Machine-learning estimates, not calculations

Q: What does ML-estimated r²SCAN+rVV10 give for I4/mmm Gd2BiO2(103) on P4/nmm LaCuOSe(100) (remark: this method failed a lab check: work of separation)?
A: The interfacial work of separation is 1.24 J m⁻².